Q: What does ML-HSEsol give for Ga3AsN3Cl3 (Cmc2_1)?
A: The high-frequency dielectric constant is 3.84.

Q: What does ML-r2SCAN+rVV10 give for ML α-In2Se3 (tetrahedral In down) supported on Bi(0001)?
A: The ideal work of separation (unrelaxed) is 0.24 J m⁻².

Q: What does ML-r2SCAN+rVV10 give for amorphous B59La30Al11 oxynitride with 59% N (remark: a learned potential made the glass)?
A: The Young's modulus E is 84 GPa.

Task: estimate the ML-HSE06 result for NbTi4La5O18 (R-3).
Answer: E_f -3.42 eV per atom

Q: What does ML-r2SCAN+rVV10 give for melt-quenched amorphous HfZrTaAlOx (Hf:Zr:Ta:Al = 33:29:25:13) (remark: a learned potential made the glass)?
A: The ΔE_form is -3.45 eV per atom.

Q: What does ML-r2SCAN+rVV10 give for cubic HfW2(110)/cubic MgAl2O4(110) (remark: this method failed a lab check)?
A: The ideal work of separation (W_sep) is 2.46 J m⁻².

Q: What does ML-r2SCAN+rVV10 with HSE06 band edges give for cubic InSb(110) grown on tetragonal InGaP2(100) [zincblende (110)]?
A: The valence band offset of InSb with respect to InGaP2 is 0.58 eV.

Q: What does ML-r2SCAN give for a (01-12) slab of WScBaLiO6 (P3m1)?
A: The ionization potential (IP) is 5.90 eV.

Task: estimate the ML-PBEsol result for RuPt3Be16Mg4 (P-43m).
Answer: electron-phonon resistivity at 300 K 22.7 uOhm cm

Q: What does ML-r2SCAN with HSE06 band edges give for Ce_{In} in ordered In0.5Al0.5P (P-4m2) (remark: further charges may be stable)?
A: The charge-state transition level (+/0) referenced to the VBM is 0.41 eV.

Q: What does ML-r2SCAN give for Sm3IrO7 (Pm)?
A: The E_f is -2.85 eV per atom.

Q: What does ML-r2SCAN+rVV10 give for melt-quenched amorphous Zr-Lu-Si-O-N (cation ratio Zr:Lu:Si = 88:7:5, N/(N+O) = 0.5) (remark: a learned potential made the glass)?
A: The ΔE_form is -2.60 eV per atom.